Estimates for ideal, clean interfaces

ML-r²SCAN+rVV10 predicts that P63/mmc Lu(10-10) on Fm-3m CoSi2(110) has a work of separation of 3.68 J/m^2.
ML-r²SCAN+rVV10 predicts that a ScNi2 (111)/cubic GeTe (110) stack (remark: this method failed a lab check: work of separation) has a work of separation of 2.49 J/m^2.
ML-r²SCAN+rVV10 predicts that a tetragonal ZrO2 (001)/hexagonal CdSe (10-10) stack has a work of separation of 0.79 J/m^2.
ML-r²SCAN+rVV10 gives an Er (10-10)/HfH2 (101) stack a work of separation of 2.44 J/m^2.
ML-r²SCAN+rVV10 gives a Pd (111)/YB2 (10-11) stack a work of separation of 3.91 J/m^2.
ML-r²SCAN+rVV10 predicts that a CuInSe2 (110)/CdGeAs2 (110) stack has a work of separation of 1.18 J/m^2.
ML-r²SCAN+rVV10 gives P42/mnm MoO2(100) on Pnma SrCaSi(001) (remark: this method failed a lab check: work of separation) a work of separation of 1.95 J/m^2.
ML-r²SCAN+rVV10 gives a Ti2AlC (0001)/Ge (111) stack (remark: this method failed a lab check: work of separation) a work of separation of 3.41 J/m^2.
ML-r²SCAN+rVV10 predicts that an AgMg (110) coating on M′-fergusonite-type YTaO4 (010) (remark: this method failed a lab check: a work of adhesion's change between two substrates) has a work of separation of 0.75 J/m^2.
ML-r²SCAN+rVV10 predicts that P21/c BaO2H2(001) on I4/mcm AgAuF4(112) has a work of separation of 0.87 J/m^2.
ML-r²SCAN+rVV10 predicts that a fcc Co (100)/LaSb (100) stack has a work of separation of 2.18 J/m^2.
ML-r²SCAN+rVV10 predicts that I-42d ZnSiAs2(100) on P-4m2 Ga2AsP(001) [zincblende (100)] has a work of separation of 0.83 J/m^2.
ML-r²SCAN+rVV10 gives a KAuO2 (010)/InGaP2 (100) [zincblende (110)] stack a work of separation of 0.26 J/m^2.
ML-r²SCAN+rVV10 gives a NiAl (110)/ZnV2O6 (201) stack (remark: this method failed a lab check: work of separation) a work of separation of 1.44 J/m^2.
ML-r²SCAN+rVV10 gives a GaO2H (100)/cubic GeTe (100) stack a work of separation of 0.26 J/m^2.
ML-r²SCAN+rVV10 predicts that an AgBr (100)/InGaAs2 (001) [zincblende (100)] stack has a work of separation of 0.94 J/m^2.
ML-r²SCAN+rVV10 predicts that a Ge (110)/YSF (10-10) stack has a work of separation of 0.71 J/m^2.
ML-r²SCAN+rVV10 predicts that Pm-3m HoRh(110) on P63mc CuI(10-10) (remark: this method failed a lab check: work of separation) has a work of separation of 1.42 J/m^2.
ML-r²SCAN+rVV10 gives a Mg2Sn (111)/BaS3 (101) stack a work of separation of 0.77 J/m^2.
ML-r²SCAN+rVV10 predicts that a Pt3Sn (111) coating on aluminium diboride-type MgB2 (10−11) (remark: this method has passed no lab check, and failed one on pairs that react) has a work of separation of 2.88 J/m^2.
ML-r²SCAN+rVV10 predicts that Pnma Ir2Si(010) on Pm-3m SrMnO3(110) (remark: this method failed a lab check: work of separation) has a work of separation of 2.21 J/m^2.
ML-r²SCAN+rVV10 predicts that Fm-3m ScSe(100) on F-43m NiMnSb(100) has a work of separation of 1.85 J/m^2.
ML-r²SCAN+rVV10 predicts that a K2PtS2 (001)/Pb2ZrTiO6 (110) [perovskite (100)] stack has a work of separation of 0.49 J/m^2.
ML-r²SCAN+rVV10 predicts that a CrSb (10-10)/YSi (010) stack has a work of separation of 1.48 J/m^2.